Properties predicted by machine learning for known or invented materials (not first-principles results).

amorphous 58Ta2O5–23Al2O3–19Bi2O3 (mol%) / ML-r2SCAN+rVV10 (remark: a learned potential made the glass) / density 7.16 g/cm³
amorphous 80.4HfO2–13.8SiO2–5.8Al2O3 (mol%) / ML-r2SCAN+rVV10 (remark: a learned potential made the glass) / density 8.01 g/cm³